This document contains no calculations or measurements, only machine-learned estimates of what each named method would give. Some random noise has been added.

Applied to the Ir (001)/Ga2O3 (11-20) (corundum type) interface with Al at 2/3 monolayer coverage (remark: this method failed a lab check: a work of adhesion's change between two substrates), surrogate r2SCAN+rVV10 gives the relaxed separation work (lower of the values for leaving the impurity on the film or on the substrate) as 2.66 J m⁻².
Question: For the Ti (0001)/rock salt-type HfC (001) junction incorporating 5.6 S atoms per square nanometre (remark: not checked against measurements), what is the relaxed work of adhesion in surrogate r2SCAN? Answer: 1.3 J m⁻².
Entry for A-type sesquioxide-type La2O3 (0001) covered first with a sheet density of 4.3e14 F atoms per cm² and then with Au (111) (remark: this method failed a lab check: a work of adhesion's change between two substrates): surrogate r2SCAN+rVV10 relaxed separation work (lower of the values for leaving the impurity on the film or on the substrate) = about 0.80 J m⁻².
Based on surrogate r2SCAN, the work of adhesion (energy per area to part the interface into relaxed surfaces, leaving the impurity where the energy is lower) for the Ir (111)/B-type pentoxide-type Ta2O5 (111) interface with 0.38 ML of Cl (remark: not checked against measurements) is estimated at 0.1 J m⁻².
We report the surrogate r2SCAN work of separation after relaxation for the Ti (0001)/BaO-terminated cubic perovskite-type BaZrO3 (001) interface with 11.4 atoms/nm² of S (remark: not checked against measurements) as 1.0 J m⁻².
With surrogate r2SCAN, the impurity-modified work of separation for the Pd (111)/Zr-terminated aluminium diboride-type ZrB2 (0001) junction incorporating 6.6 atoms/nm² of H (remark: not checked against measurements) is 3.4 J m⁻².
